Q: What does ML-r2SCAN give for SmHgO2 [R-3m]?
A: The static ε_r is 11.5.

Task: estimate the ML-r2SCAN+U and HSE06 result for MgMo3F20 [P-3].
Answer: static ε_r 4.76